# Output of a DFT surrogate for possibly hypothetical materials (not first-principles results)

ML-r2SCAN with HSE06 band edges gives the PtCoO2/InGaAs2(110) contact (remark: this method failed a lab check) an n-type SBH of -0.07 eV.
ML-r2SCAN with HSE06 band edges predicts that a C atom occupying an O lattice site (CO) in platinic oxide (PtO2) (space group Pnnm, orthorhombic) (remark: further charges may be stable) has an acceptor ionization energy (-1/0) of 1.47 eV.
an ML model of the study of adsorption in HSE06 (starting from r2SCAN's structures) gives the (110) surface of BaTe (space group F-43m) an Ead of O using HSE06 of 1.36 eV.
ML-r2SCAN predicts that a-B6Sr31Te15Ti48 (remark: a learned potential made the glass) has a ΔEf of -0.23 eV per atom.